Surrogate-model predictions

Pm-3m TmTl(111) on I4/mmm WSi2(110)
functional: estimated r2SCAN+rVV10
separation work: 2.7 J m-2